Estimates from a network trained on simulations for real and hypothetical materials (not first-principles results).

When a neutral missing oxygen atom in monoclinic NaRaScSi2O7 (P21/m, No. 11) (O-rich) is calculated with ML-r²SCAN, the ΔEf is 5.91 eV. When Mg(0001) in contact with ScN(001) (rock salt structure) is calculated with ML-r²SCAN+rVV10 (remark: this method failed a lab check), the work of separation is 0.91 J/m². We ran ML-r²SCAN+rVV10 on LaS(100) on a BaSnO3(110) substrate, coincidence cell 2 (remark: this method failed a lab check) and found that its work of separation is 2.25 J/m². When monoclinic ZnNi6Mo2Br6O10 (C2/m, No. 12) is calculated with ML-r²SCAN and HSE06, the total (electronic + ionic) dielectric constant is 10.0. We ran ML-r²SCAN on Mg3Nb7O20 (Cmmm) and found that its formation energy from the elements is -2.94 eV atom⁻¹. When VB on a GaAs(110) substrate is calculated with ML-r²SCAN with HSE06 band edges (remark: this method failed a lab check), the Ec − EF at the interface is 0.48 eV. When orthorhombic Au3VTe2Se2 (Cmm2, No. 35) is calculated with ML-r²SCAN (remark: without LO-TO splitting), the highest-frequency Γ mode without LO–TO splitting is 295 cm⁻¹. We ran ML-r²SCAN+rVV10 on non-crystalline Si12B64O11H13 (at.%, ρ = 2.290 g/cm³) (remark: a learned potential made the glass) and found that its formation energy relative to the pure elements is -0.21 eV atom⁻¹. When cubic Hf2Mn3Ni (P4332, No. 212) is calculated with ML-r²SCAN, quasi-harmonic to first order, the r2SCAN-calculated average linear thermal expansivity at room temperature is 9.7 ×10⁻⁶ K⁻¹. We ran ML-r²SCAN with HSE06 band edges on substitutional magnesium on the copper site in orthorhombic Cu3AsS4 (Pmn21, No. 31) (in the growth that favours it most) (remark: further charges may be stable) and found that its formation energy (EF = Eg/2) is 0.85 eV. We ran ML-HSE06+SOC on the GaAs/Al0.4375Ga0.5625As0.75Sb0.25 interface grown on GaAs(001) (remark: this method failed a lab check) and found that its barrier height for holes going from GaAs to Al0.4375Ga0.5625As0.75Sb0.25 is -0.18 eV. When Sc2Si2O7(110) grown on Cu2ZnSnS4(001) is calculated with ML-r²SCAN+rVV10 with HSE06 band edges, the barrier height for holes going from Sc2Si2O7 to Cu2ZnSnS4 is -3.46 eV.